Estimates for ideal, clean interfaces

P63/mcm Y5Ge3(0001) on a Fm-3m VH2(110) substrate by ML-r²SCAN+rVV10 -> work of interfacial separation 2.33 J/m2